Compound & Theory & Remark & Young's modulus [GPa] \\
\hline
amorphous Si92Y8 oxynitride with 28% N & ML-r2SCAN+rVV10 & a learned potential made the glass & 111 \\
non-crystalline Ni-Fe-B (25 at.% Fe and 17 at.% B, balance Ni) & ML-r2SCAN meta-GGA & a learned potential made the glass; the modulus is about 15% above a fully relaxed glass's & 139 \\
amorphous C54Ga46 oxide & ML-r2SCAN+rVV10 & a learned potential made the glass & 53 \\
tin zinc magnesium niobium oxide glass (Zn/(Sn+Zn+Mg+Nb) = 0.37, Mg/(Sn+Zn+Mg+Nb) = 0.14, Nb/(Sn+Zn+Mg+Nb) = 0.07) & ML-r2SCAN+rVV10 & a learned potential made the glass & 116 \\
amorphous Hf69Si16Al15 oxide & ML-r2SCAN+rVV10 & a learned potential made the glass & 135 \\
non-crystalline Co-Zr-Y (17 at.% Zr and 16 at.% Y, balance Co) & ML-r2SCAN meta-GGA & a learned potential made the glass; the modulus is about 15% above a fully relaxed glass's & 92 \\
non-crystalline W-B-Y (14 at.% B and 13 at.% Y, balance W) & ML-r2SCAN meta-GGA & a learned potential made the glass; the modulus is about 15% above a fully relaxed glass's & 165 \\
Te-Ge-P glass (19 at.% Ge and 8 at.% P, balance Te) & ML-r2SCAN+rVV10 & a learned potential made the glass & 20.1 \\
tantalum hafnium lanthanum oxide glass (Ta$_{0.79}$Hf$_{0.14}$La$_{0.07}$O$_{2.36}$) & ML-r2SCAN+rVV10 & a learned potential made the glass & 95 \\
non-crystalline Ni-Nb-Ti-Al (16 at.% Nb, 14 at.% Ti and 9 at.% Al, balance Ni) & ML-r2SCAN meta-GGA & a learned potential made the glass; the modulus is about 15% above a fully relaxed glass's & 130 \\
aluminum tantalum oxide glass (Ta/(Al+Ta) = 0.38) & ML-r2SCAN+rVV10 & a learned potential made the glass & 124 \\
Te-Sn-Se-Ti glass (26 at.% Sn, 18 at.% Se and 17 at.% Ti, balance Te) & ML-r2SCAN+rVV10 & a learned potential made the glass & 28.1 \\
amorphous As39Nb38Ga23 oxide & ML-r2SCAN+rVV10 & a learned potential made the glass & 57 \\
non-crystalline Fe-B-Ga-Zr (23 at.% B, 10 at.% Ga and 3 at.% Zr, balance Fe) & ML-r2SCAN meta-GGA & a learned potential made the glass; the modulus is about 15% above a fully relaxed glass's & 164 \\
SiBON glass (24.5 at.% Si, 16.4 at.% B, 30.1 at.% O and 29 at.% N) & ML-r2SCAN+rVV10 & a learned potential made the glass & 117 \\
amorphous Bi72Ti28 oxide & ML-r2SCAN+rVV10 & a learned potential made the glass & 58 \\
amorphous In83Y9Sn8 oxide & ML-r2SCAN+rVV10 & a learned potential made the glass & 110 \\
amorphous Zr73Hf15Al12 & ML-r2SCAN meta-GGA & a learned potential made the glass; the modulus is about 15% above a fully relaxed glass's & 77 \\
amorphous Ca30Fe35B32Sr3 & ML-r2SCAN meta-GGA & a learned potential made the glass; the modulus is about 15% above a fully relaxed glass's & 55 \\
B-C-H-Zr glass (21 at.% C, 20 at.% H and 19 at.% Zr, balance B, 2.764 g/cc) & ML-r2SCAN+rVV10 & a learned potential made the glass & 337 \\
aluminum magnesium silicon lanthanum oxide glass (Mg/(Al+Mg+Si+La) = 0.28, Si/(Al+Mg+Si+La) = 0.26, La/(Al+Mg+Si+La) = 0.14) & ML-r2SCAN+rVV10 & a learned potential made the glass & 101 \\
B:H glass (73 at.% H, 1.948 g/cc) & ML-r2SCAN+rVV10 & a learned potential made the glass & 134 \\
B-H-Zr-Si glass (30 at.% H, 8 at.% Zr and 6 at.% Si, balance B, 1.908 g/cc) & ML-r2SCAN+rVV10 & a learned potential made the glass & 135 \\
aluminum indium zinc oxide glass (In/(Al+In+Zn) = 0.36, Zn/(Al+In+Zn) = 0.28) & ML-r2SCAN+rVV10 & a learned potential made the glass & 111 \\